# Neural-network predictions for materials that may not exist (not first-principles results)

Calculations on the Nb₅S₂(101) surface [I4/mmm, no. 139] with ML-RPBE yield a ΔE_H (RPBE) of -0.76 eV.
With ML-r2SCAN meta-GGA, we obtain for the HgMg₂ZnTe₄(001) surface [P-4m2, no. 115] a r2SCAN-calculated hydrogen adsorption energy ΔE_H of 1.51 eV.
With an ML model of the study of adsorption in HSE06+D4 (starting from r²SCAN's structures), we obtain for the (210) surface of HfNiGe [Pnma] an energy of adsorption of hydrogen from D4-corrected HSE06 of -0.98 eV.
Calculations on the Ge₄Se(112) surface [Immm, no. 71] with an ML model of the study of adsorption in HSE06+D4 (starting from r²SCAN's structures) yield an energy of adsorption of carbon from D4-corrected HSE06 of 3.70 eV.